{"compound": "Cs3Ti2Br9", "space_group": "Cmc2_1", "method": "ML-HSE", "optical dielectric constant": 3.36}